These calculated values have been blurred a little, so none is exact

Compound  System  Method  Remark  Result
zinc-blende AlAs  interstitial germanium (Ge_{i}) diffusion, neutral  approximate r²SCAN  -  migration barrier in all three dimensions 0.51 eV
zircon-type ZrSiO4  interstitial gallium (Ga_{i}) diffusion, +3 charge state  approximate r²SCAN  -  ΔE_m ([0 0 1] direction) 0.36 eV
diamond-cubic Si  interstitial zirconium (Zr_{i}) diffusion, +1 charge state, unpaired electrons: 3  approximate r²SCAN  If the spin changes on the way, to 1 unpaired electrons, the barrier in r2SCAN could be as low as 2.15 eV; If the spin changes on the way, to 1 unpaired electrons, the barrier in HSE06 could be as low as 2.20 eV  migration barrier in all three dimensions 2.79 eV
rock-salt MgO  interstitial calcium (Ca_{i}) diffusion, +2 charge state  approximate r²SCAN  r2SCAN's barrier changed by -0.37 eV from the smaller supercell to the larger, so it may not be converged in the cell's size; In r2SCAN a form with the displaced host atom further from the guest, or the host further rearranged, lies up to 0.2 eV below the lowest compact form  migration barrier in all three dimensions 1.75 eV